Approximate values from a learned model for real and hypothetical materials

| Formula | Theory | Remark | Formation energy [eV/atom] |
|---|---|---|---|
| amorphous Mo56Si35Zr5Ba4 oxide | ML-r2SCAN+rVV10 | a learned potential made the glass | -2.59 |
| non-crystalline SiO₂-Li₂O-GeO₂ (molar ratio 72.1:9.3:18.6) | ML-r2SCAN+rVV10 | a learned potential made the glass | -2.69 |
| a-Zr₅₈B₂₆Fe₁₆ | ML-r²SCAN | a learned potential made the glass | -0.15 |
| non-crystalline TiO₂-B₂O₃-Al₂O₃ (molar ratio 65.8:18.8:15.4) | ML-r2SCAN+rVV10 | a learned potential made the glass | -3.05 |
| non-crystalline Te₅₃Si₂₅As₂₂ | ML-r2SCAN+rVV10 | a learned potential made the glass | 0.06 |
| non-crystalline P₇₉Co₁₄B₇ | ML-r²SCAN | a learned potential made the glass | -0.13 |
| non-crystalline B₇₃Si₂₇ (2.494 g/cm3) | ML-r2SCAN+rVV10 | a learned potential made the glass | 0.28 |
| amorphous Si65P18Hf17 oxide | ML-r2SCAN+rVV10 | a learned potential made the glass | -2.95 |
| a-Fe₅₄Co₂₁B₁₈Y₇ | ML-r²SCAN | a learned potential made the glass | 0.01 |
| non-crystalline Si₀.₉₂La₀.₀₈O₀.₃₃N₁.₀₉ | ML-r2SCAN+rVV10 | a learned potential made the glass | -1.52 |
| non-crystalline Al₂O₃-B₂O₃-TiO₂ (molar ratio 41.5:21.1:37.4) | ML-r2SCAN+rVV10 | a learned potential made the glass | -3.05 |
| non-crystalline Se₄₆S₂₉Ge₂₅ | ML-r2SCAN+rVV10 | a learned potential made the glass | -0.17 |
| amorphous Co66In34 oxide | ML-r2SCAN+rVV10 | a learned potential made the glass | -1.70 |
| non-crystalline B₃₆Fe₂₉H₂₅Si₁₀ (2.786 g/cm3) | ML-r2SCAN+rVV10 | a learned potential made the glass | 0.24 |
| non-crystalline SiO₂-HfO₂-Al₂O₃-MgO (molar ratio 52.7:20.9:9.9:16.5) | ML-r2SCAN+rVV10 | a learned potential made the glass | -3.15 |
| non-crystalline Ti₄₄Sb₃₇Se₁₉ | ML-r2SCAN+rVV10 | a learned potential made the glass | -0.45 |
| non-crystalline ZrO₂-La₂O₃ (molar ratio 70.1:29.9) | ML-r2SCAN+rVV10 | a learned potential made the glass | -3.73 |
| non-crystalline Hf₆₆H₃₄ (2.107 g/cm3) | ML-r2SCAN+rVV10 | a learned potential made the glass | -0.26 |
| amorphous Zr39La22Co21K18 oxide | ML-r2SCAN+rVV10 | a learned potential made the glass | -3.19 |
| non-crystalline Ta₂O₅-Bi₂O₃-La₂O₃-ZrO₂ (molar ratio 45.8:26.2:15:13.1) | ML-r2SCAN+rVV10 | a learned potential made the glass | -2.83 |
| non-crystalline TeO₂-Nb₂O₅-TiO₂ (molar ratio 57:16.3:26.7) | ML-r2SCAN+rVV10 | a learned potential made the glass | -2.11 |
| non-crystalline Sb₆₅Se₁₈Te₁₇ | ML-r2SCAN+rVV10 | a learned potential made the glass | 0.01 |
| non-crystalline B₂O₃-CaO-ZnO-Al₂O₃ (molar ratio 23:33.8:31.1:12.2) | ML-r2SCAN+rVV10 | a learned potential made the glass | -2.70 |
| non-crystalline Zr₀.₅₉Hf₀.₄₁O₂ | ML-r2SCAN+rVV10 | a learned potential made the glass | -3.69 |
| non-crystalline Zr₀.₅₆Hf₀.₃₁Sc₀.₁₃O₀.₇₉N₀.₇₆ | ML-r2SCAN+rVV10 | a learned potential made the glass | -2.68 |
| amorphous In24Ge29Sn11Te36 | ML-r2SCAN+rVV10 | a learned potential made the glass | -0.06 |
| non-crystalline TiO₂-SrO (molar ratio 63:37) | ML-r2SCAN+rVV10 | a learned potential made the glass | -3.38 |
| a-Co₇₇Mg₁₄Ti₉ | ML-r²SCAN | a learned potential made the glass | 0.04 |
| non-crystalline Al₀.₅₆Ba₀.₁₈Si₀.₁₅Y₀.₁₁O₀.₈₇N₀.₄₁ | ML-r2SCAN+rVV10 | a learned potential made the glass | -2.63 |
| non-crystalline La₂O₃-Ta₂O₅-TiO₂ (molar ratio 45.6:29.8:24.6) | ML-r2SCAN+rVV10 | a learned potential made the glass | -3.52 |
| a-Co₇₁P₁₂Zr₉Si₈ | ML-r²SCAN | a learned potential made the glass | -0.21 |
| amorphous La76Fe18Ti6 oxide | ML-r2SCAN+rVV10 | a learned potential made the glass | -3.46 |